| formula | symmetry | system | theory | remark | result |
|---|---|---|---|---|---|
| RuAl(110) contact to ML SnSe | - | - | ML-r²SCAN+rVV10 with HSE06 band edges | this method failed a lab check | n-type Schottky barrier height 0.69 eV |
| Zr11Lu12PO41N (021) surface | Cm | from the bulk band edges | ML-r2SCAN meta-GGA | - | ionization potential 6.52 eV |
| CdV2F12 | R3m | - | ML-r²SCAN+U | - | hole eff. mass 13.6 m_e |
| strontium uranium iodide (SrUI6) | R-3 | - | ML-r²SCAN+U | - | hole eff. mass 8.4 m_e |
| NiAl2O4 | Imma | - | ML-PBEsol+U | without LO-TO splitting | highest-frequency Γ mode without LO–TO splitting 796 cm-1 |
| a-SiO2-B2O3-TiO2-GeO2 (25.4 mol% TiO2, 19.7 mol% GeO2 and 15.6 mol% B2O3, balance SiO2) | - | - | ML-r²SCAN+rVV10 | a learned potential made the glass | Young's modulus 49.7 GPa |
| CaPd2Al2 | I4/mmm | - | ML-r2SCAN meta-GGA | - | unscreened plasma frequency 6.06 eV |
| ordered BaZr0.125Ti0.875O3 | I4mm | - | ML-HSE06 hybrid DFT | - | electronic contribution to the dielectric constant 4.90 |
| hexagonal Ho(10-11) on rhombohedral BiAlO3(11-20) | - | - | ML-r²SCAN+rVV10 | this method failed a lab check | work of separation 4.54 J m-2 |
| magnesium hafnium oxide (MgHf2O5) | Cmcm | Ti incorporated on the Hf sublattice | ML-HSE06 hybrid DFT | further charges may be stable | (+1/0) defect level above the top of the valence band 0.74 eV |
| cobalt strontium fluoride (CoSrF4) | P1 | - | ML-r²SCAN+U | - | shear modulus G 28.9 GPa |
| I-42d CdGeAs2(100) on Pnma GdScO3(110) | - | - | ML-r²SCAN+rVV10 with HSE06 band edges | 4f levels left out | barrier height for holes going from CdGeAs2 to GdScO3 2.93 eV |
| Ca4Al2Hf2O11 | C2 | - | ML-r2SCAN meta-GGA | - | Tr(κ_L)/3 of the isotopically pure material at 300 K (BTE, r2SCAN functional) 2.31 W/(m·K) |
| CaAl2Te2S2 | Cccm | (011) surface | ML-RPBE | - | E_ad of H using RPBE 1.00 eV |
| C13H17N3O | P21 | - | ML-r2SCAN meta-GGA | - | electronic contribution to the dielectric constant from r2SCAN 2.72 |
| SrCu4TiO(AsO4)4 | P4212 | - | ML-r2SCAN meta-GGA | without LO-TO splitting | highest-frequency Γ mode without LO–TO splitting 921 cm-1 |
| silver zinc silicide (Ag6ZnSi) | P-6m2 | - | ML-r2SCAN meta-GGA | - | electron-phonon resistivity at 300 K 12.1 uOhm cm |
| V7Ru8Ga7 intermetallic | Cmmm | - | ML-PBEsol with spin–orbit coupling | - | electron-phonon resistivity at 300 K 59 uOhm cm |
| In5As3S3 | Pmm2 | S-on-In antisite | ML-DD-RSH-CAM | further charges may be stable | (+1/0) defect level above the top of the valence band 0.71 eV |
| Ir(001) on TiAl-ended Ti3AlN(001) (antiperovskite structure) | - | - | ML-r²SCAN+rVV10 | this method failed a lab check | work of separation 5.65 J m-2 |
| a-B0.9Ta0.1O1.6 | - | - | ML-r²SCAN+rVV10 | a learned potential made the glass | material density 2.68 g/cc |
| ZrSiTe contact to ML PbI2 | - | - | ML-r²SCAN+rVV10 | - | work of adhesion W_adh for rigid separation 0.19 J m-2 |
| lanthanum rhodium gallium carbide (La2Rh4GaC3) | P-4m2 | - | ML-r2SCAN meta-GGA | - | unscreened plasma frequency 3.36 eV |
| AgB2PO6 | C2/c | - | ML-r²SCAN+rVV10 | - | CBM effective mass 0.70 m_e |